germanium monotelluride (space group #36), (010) slab, from the bulk band edges by ML-HSE06 -> ionisation energy 4.6 eV
Mo5Ba5Se8S12 (space group #36), (131) slab by ML-r2SCAN -> ionisation energy 5.0 eV
C8H6Br2CdSr4 (space group #63) by ML-r2SCAN+rVV10 -> hole effective mass 1.1 mₑ
AgSrP (space group #109) by ML-DD-r2SCANH with spin-orbit coupling -> estimated energy band gap 0.8 eV
SrSeB2O6 (space group #8) by ML-r2SCAN+U -> estimated energy band gap 4.7 eV
Mg4Zr3Zn4Cu3NiRh (space group P-1) by ML-r2SCAN -> intrinsic resistivity at 300 K 48 μΩ·cm
In2DyRb3O6 (space group #193) by ML-HSE06 (remark: 4f levels left out) -> estimated energy band gap 3.9 eV
Rh2Co7In (space group #2) by ML-r2SCAN -> plasma frequency ωp 4.5 eV